{"compound": "pseudobrookite-type Ta3N5(011) with a Pb(111) overlayer", "method": "ML-r2SCAN+rVV10 with HSE06 band edges", "n-type Schottky barrier height [eV]": 0.00}
{"compound": "HfTmAs", "space_group": "P4/nmm", "method": "ML-HSE06", "remark": "4f levels left out", "estimated electronic band gap [eV]": 0.00}